Surrogate-model predictions

Crystal, Method, Remark, Work of separation [J/m²]
cubic SrF2(110)/hexagonal YCuO2(11-20) interface, surrogate r²SCAN+rVV10, -, 1
interface between Au(001) and baddeleyite-type ZrO2(001), surrogate r²SCAN+rVV10, this method failed a lab check: a work of adhesion's change between two substrates, 0.9
Fm-3m NaBr(100) on Amm2 BaTiO3(010), surrogate r²SCAN+rVV10, -, 0.4
trigonal Sb2Te(0001)/trigonal ZrSe2(0001) interface, surrogate r²SCAN+rVV10, this method failed a lab check: work of separation, 0.3
hexagonal LaGa2(0001)/hexagonal Hf3Al3C5(0001) interface, surrogate r²SCAN+rVV10, -, 2.3
Fm-3m Co2FeAl(100) on I-42m Ag2ZnSnS4(110), surrogate r²SCAN+rVV10, this method failed a lab check: work of separation, 2.6
CrB-type TaB(001)/rhombohedral RbLuSe2(10-14) interface, surrogate r²SCAN+rVV10, this method failed a lab check: work of separation, 1
Pnma PtGe(001) on R-3m KSmS2(10-14), surrogate r²SCAN+rVV10, this method failed a lab check: work of separation, 0.7
orthorhombic PtSi(101)/body-centered tetragonal In(001) interface, surrogate r²SCAN+rVV10, -, 2
hexagonal Mo2GaC(10-10)/rhombohedral CuInO2(01-12) interface, surrogate r²SCAN+rVV10, this method failed a lab check: work of separation, 1.1
body-centered tetragonal In(001)/cubic YbHg(110) interface, surrogate r²SCAN+rVV10, -, 1.6
tetragonal Pd4S(100)/tetragonal CdZnTe2(100) [zincblende (110)] interface, surrogate r²SCAN+rVV10, this method failed a lab check: work of separation, 1.6
cubic ZrN(100)/tetragonal AlGaAs2(112) [zincblende (110)] interface, surrogate r²SCAN+rVV10, this method failed a lab check: work of separation, 1.3
hexagonal Zn(0001)/cubic InSb(111)A interface, surrogate r²SCAN+rVV10, this method failed a lab check: work of separation, 0.7
trigonal CaCd2As2(0001)/cubic GeTe(111) interface, surrogate r²SCAN+rVV10, -, 0.6
B2 ErMg(110)/cubic MgPd(111) interface, surrogate r²SCAN+rVV10, -, 2.8
bcc Nb(110)/columbite CaNb2O6(010) interface, surrogate r²SCAN+rVV10, this method failed a lab check: work of separation, 2
cubic AlP(110)/orthorhombic Ge2ON2(110) interface, surrogate r²SCAN+rVV10, -, 1.7
cubic LaNi2(111)/monoclinic NbSb2(001) interface, surrogate r²SCAN+rVV10, -, 2.4
orthorhombic Pd3S(111)/tetragonal NbAs(101) interface, surrogate r²SCAN+rVV10, -, 3
hexagonal NbAu2(11-20)/fcc Ni(111) interface, surrogate r²SCAN+rVV10, -, 4.1
cubic CsBr(110)/cubic SrF2(110) interface, surrogate r²SCAN+rVV10, -, 0.7
antifluorite Ir2P(111)/cubic BaSe(100) interface, surrogate r²SCAN+rVV10, this method failed a lab check: work of separation, 1.2
orthorhombic Pd7Se4(010)/tetragonal FePt(101) interface, surrogate r²SCAN+rVV10, -, 2.3